# ML estimates for real and hypothetical materials (not simulated directly)

We ran ML-r2SCAN on Au$_{17}$Pd$_{10}$Cr$_{3}$Y$_{3}$Ca$_{2}$ [P1, #1] and found that its density of states at the Fermi energy is 0.318 per eV per atom. We ran ML-r2SCAN on Pt$_{2}$Mg$_{3}$Sr$_{4}$ [P2/m, #10] and found that its density of states at the Fermi energy is 0.565 per eV per atom. When TiTlY$_{3}$ [Pm$\bar{3}$m, #221] is calculated with ML-r2SCAN, the density of states at the Fermi energy is 0.599 per eV per atom. We ran ML-r2SCAN on Pb$_{3}$Li [Pm$\bar{3}$m, #221] and found that its density of states at the Fermi energy is 0.437 per eV per atom. When Ga$_{3}$InZr$_{12}$ [Pmmm, #47] is calculated with ML-r2SCAN, the density of states at the Fermi energy is 0.87 per eV per atom. When Ti13Fe2 [P-1] is calculated with ML-r2SCAN, the density of states at the Fermi energy is 0.92 per eV per atom. When Ru$_{2}$Co$_{6}$Cr$_{2}$Al$_{10}$Ce [Pm, #6] is calculated with ML-r2SCAN, the density of states at the Fermi energy is 0.329 per eV per atom. When AlZnPt$_{2}$Ba [I4mm, #107] is calculated with ML-r2SCAN, the density of states at the Fermi energy is 0.418 per eV per atom. When Ga$_{2}$Pd$_{2}$SrBa [P$\bar{3}$m1, #164] is calculated with ML-r2SCAN, the density of states at the Fermi energy is 0.612 per eV per atom. When Cu$_{2}$NiSr [R3m, #160] is calculated with ML-r2SCAN, the density of states at the Fermi energy is 0.486 per eV per atom. We ran ML-r2SCAN on CoYGe$_{2}$ [Cmcm, #63] and found that its density of states at the Fermi energy is 0.441 per eV per atom. We ran ML-r2SCAN on CoAuZr$_{2}$ [P4/mmm, #123] and found that its density of states at the Fermi energy is 0.711 per eV per atom. When Ca$_{5}$Si$_{2}$Tc$_{2}$Pd$_{7}$C$_{3}$ [P$\bar{1}$, #2] is calculated with ML-r2SCAN, the density of states at the Fermi energy is 0.377 per eV per atom. When AlTa$_{2}$NbB$_{2}$ [P6$_{3}$/mmc, #194] is calculated with ML-r2SCAN, the density of states at the Fermi energy is 0.252 per eV per atom. When Cs2Cu5Se4 [Cmcm] is calculated with ML-r2SCAN, the density of states at the Fermi energy is 0.362 per eV per atom. When Zn$_{2}$IrSc$_{3}$ [P4/mmm, #123] is calculated with ML-r2SCAN, the density of states at the Fermi energy is 0.596 per eV per atom. When Cu$_{12}$La [I4/mmm, #139] is calculated with ML-r2SCAN, the density of states at the Fermi energy is 0.346 per eV per atom. We ran ML-r2SCAN on ScZnO [P2$_{1}$/c, #14] and found that its density of states at the Fermi energy is 0.165 per eV per atom. When Tl2Nb3S6 [R32] is calculated with ML-r2SCAN, the density of states at the Fermi energy is 0.296 per eV per atom. We ran ML-r2SCAN on Ni8Pt3Ge [Cm] and found that its density of states at the Fermi energy is 0.97 per eV per atom. When Dy4FeP [C2/c] is calculated with ML-r2SCAN, the density of states at the Fermi energy is 0.522 per eV per atom. We ran ML-r2SCAN on Sn$_{3}$Zr$_{5}$F [I4/mcm, #140] and found that its density of states at the Fermi energy is 0.555 per eV per atom. When In$_{3}$NiMg$_{3}$Ge$_{2}$ [P$\bar{6}$2m, #189] is calculated with ML-r2SCAN, the density of states at the Fermi energy is 0.181 per eV per atom. When PdScBN [Amm2, #38] is calculated with ML-r2SCAN, the density of states at the Fermi energy is 0.312 per eV per atom. When Pt$_{3}$Ni$_{3}$Co$_{5}$Fe$_{5}$ [Cm, #8] is calculated with ML-r2SCAN, the density of states at the Fermi energy is 0.602 per eV per atom. When HfFe$_{5}$ [Cmce, #64] is calculated with ML-r2SCAN, the density of states at the Fermi energy is 0.566 per eV per atom. When Y$_{2}$Ag$_{3}$Ge$_{4}$B$_{6}$Pt$_{10}$ [I4/mmm, #139] is calculated with ML-r2SCAN, the density of states at the Fermi energy is 0.261 per eV per atom. We ran ML-r2SCAN on Sn$_{2}$GaCa$_{8}$ [C2/m, #12] and found that its density of states at the Fermi energy is 0.424 per eV per atom. We ran ML-r2SCAN on Cu$_{5}$CrHf [P4/mmm, #123] and found that its density of states at the Fermi energy is 0.390 per eV per atom. We ran ML-r2SCAN on Pt$_{2}$RuSc$_{4}$La$_{3}$ [P4$_{2}$/mmc, #131] and found that its density of states at the Fermi energy is 1.04 per eV per atom. We ran ML-r2SCAN on InY$_{2}$Pd$_{8}$ [Pm, #6] and found that its density of states at the Fermi energy is 0.330 per eV per atom. We ran ML-r2SCAN on Ca$_{8}$Hf [I4/mmm, #139] and found that its density of states at the Fermi energy is 0.97 per eV per atom.